compound; symmetry; method; result
tetragonal Ca4Th2N; P-4m2, #115; ML-r2SCAN; width of hyperbolic range 0.000 eV
orthorhombic Sr4CoNbO8; Cmmm, #65; ML-r2SCAN+U; hole Frohlich coupling 4.2
rhombohedral BaNiPt3O8; R-3m, #166; ML-r2SCAN+U; hole mass (in the ab plane) 2.86 m_e
rhombohedral AgSr2Bi; R3m, #160; ML-r2SCAN; plasmonic quality −ε1/ε2 at 633 nm 0.00